Task: estimate the ML model of a dielectric-dependent hybrid + SOC result for KNbO3/Ba0.5Sr0.5ZrO3 on PbZr0.25Hf0.75O3(001) (remark: this method failed a lab check).
Answer: electron barrier from the first layer into the second 2.20 eV

Task: estimate the ML model of a dielectric-dependent hybrid + SOC result for the Sr₀.₅Ba₀.₅TiO₃/NaSbO₃ heterojunction on SrTiO₃(001) (remark: this method failed a lab check).
Answer: electron barrier from the first layer into the second -1.10 eV

Q: What does an ML model of a dielectric-dependent hybrid + SOC give for the Pb₀.₅Sr₀.₅TiO₃/Ca₀.₅Sr₀.₅TiO₃ heterojunction on BaHf₀.₂₅Zr₀.₇₅O₃(001) (remark: this method failed a lab check)?
A: The electron barrier from the first layer into the second is 0.05 eV.

Task: estimate the ML model of a dielectric-dependent hybrid + SOC result for the SrHfO₃/BaTiO₃ heterojunction on Sr₀.₅Pb₀.₅Zr₀.₅Ti₀.₅O₃(001) (remark: this method failed a lab check).
Answer: electron barrier from the first layer into the second -2.42 eV